Surrogate-model predictions

| compound | space group | system | functional | remark | result |
|---|---|---|---|---|---|
| HfSiO4 | I41/amd | vacancy on the O sublattice immediately neighbouring one Ge atom in place of a host Hf atom | ML-estimated HSE06 | shallow levels aren't counted | 0/-2 level relative to the VBM 5.03 eV |
| wurtzite ZnO | - | complex of an interstitial Cr atom and the N-on-O substitution at nearest-neighbour separation | estimated HSE06 | - | neutral binding energy 2.03 eV |
| cuprite Cu2O | - | 1NN complex of an extra H atom between lattice sites with an extra F atom between lattice sites | ML-estimated HSE06 | - | binding energy (positive if they attract) (between neutral defects) 1.84 eV |
| monoclinic HfO2 | - | substitutional Se on the O sublattice paired with a N_i interstitial | ML-estimated HSE06 | shallow levels aren't counted | ε(+6/+5) referenced to the valence band edge 0.6 eV |
| β-Si3N4 | - | nearest-neighbor pair of a Sn atom occupying a Si site and a Se_N substitution | ML-predicted HSE06 | - | binding energy of the neutral pair 0.82 eV |
| zinc-blende InP | - | Ga_P-Sn_In pair | ML-estimated HSE06 | shallow levels aren't counted | 0/-1 thermodynamic level below the CBM 0.54 eV |
| θ-Al2O3 | - | N_O-P_O complex | surrogate HSE06 | shallow levels aren't counted | transition level above valence band (0/-2) 4.08 eV |
| Si2N2O | Cmc21 | N_O-S_O complex | estimated HSE06 | shallow levels aren't counted | location of ε(+1/0) above the valence band edge 1.61 eV |
| wurtzite AlN | - | Ca on Al's site next to In on Al's site | ML-predicted HSE06 | - | binding energy associated with Ca_Al(+1) + In_Al(0) → Ca_Al–In_Al(+1) -0.02 eV |
| β-Ga2O3 | - | Cd on the Ga sublattice paired with N on the O sublattice at nearest-neighbour distance | ML-HSE06 | shallow levels aren't counted | thermodynamic charge transition level (0/-1) from the valence band 2.17 eV |
| α-quartz SiO2 | P3221 | C on O's site next to interstitial C | ML-predicted HSE06 | shallow levels aren't counted | ε(-1/-2) above the valence band maximum 6.99 eV |
| cubic diamond (C) | - | O_C-Sc_C complex | surrogate HSE06 | - | defect-pair binding energy for O_C(-1) + Sc_C(-1) → O_C–Sc_C(-2) 3.66 eV |